Approximate values from a learned model for known or invented materials:

We ran ML-r²SCAN+rVV10 on bilayer ZrTeS (remark: this method failed a lab check) and found that its W_sep is 0.283 J/m^2.
We ran ML-r²SCAN+rVV10 on bilayer MgSeO3(H2O) (remark: this method failed a lab check) and found that its W_sep is 0.292 J/m^2.
We ran ML-r²SCAN+rVV10 on bilayer LuHI (remark: this method failed a lab check) and found that its W_sep is 0.247 J/m^2.
When bilayer TaCoS4 is calculated with ML-r²SCAN+rVV10 (remark: this method failed a lab check), the W_sep is 0.335 J/m^2.
When bilayer La2Se is calculated with ML-r²SCAN+rVV10 (remark: this method failed a lab check), the W_sep is 0.369 J/m^2.
We ran ML-r²SCAN+rVV10 on bilayer AlSiSe3 (remark: this method failed a lab check) and found that its W_sep is 0.246 J/m^2.
We ran ML-r²SCAN+rVV10 on bilayer PdPS (remark: this method failed a lab check) and found that its W_sep is 0.440 J/m^2.
We ran ML-r²SCAN+rVV10 on bilayer LuOBr (remark: this method failed a lab check) and found that its W_sep is 0.272 J/m^2.